ML-r2SCAN meta-GGA gives orthorhombic SrNiRhMg5 (space group Imm2) a Re ε_r at 633 nm wavelength of -9. ML-r2SCAN meta-GGA gives cubic TiVW2 (space group F-43m) a Re ε_r at 633 nm wavelength of 2. ML-r2SCAN meta-GGA predicts that tetragonal RuCu3Mg4 (space group P4/mmm) has a Re ε_r at 633 nm wavelength of -12. ML-r2SCAN meta-GGA gives trigonal CaLaAu2Zn2 (space group P-3m1) a Re ε_r at 633 nm wavelength of -10. ML-r2SCAN meta-GGA gives cubic AlHf3 (space group Pm-3m) a Re ε_r at 633 nm wavelength of -3. ML-r2SCAN meta-GGA predicts that orthorhombic Zr3C4 (space group Cmmm) has a Re ε_r at 633 nm wavelength of 5. ML-r2SCAN meta-GGA predicts that Pt2IrBi4 (space group Cmmm) has a Re ε_r at 633 nm wavelength of -4. ML-r2SCAN meta-GGA predicts that monoclinic Ca12Si6B4Ir17 (space group C2/m) has a Re ε_r at 633 nm wavelength of 2. ML-r2SCAN meta-GGA predicts that hexagonal BaRh6Fe4 (space group P-6m2) has a Re ε_r at 633 nm wavelength of -2. ML-r2SCAN meta-GGA predicts that tetragonal Ta5Ge2Bi (space group I4/mcm) has a Re ε_r at 633 nm wavelength of 2. ML-r2SCAN meta-GGA gives TaNb5C6 (space group C2/m) a Re ε_r at 633 nm wavelength of -5. ML-r2SCAN meta-GGA gives orthorhombic Pd5Si2Sn2 (space group Cmce) a Re ε_r at 633 nm wavelength of -4.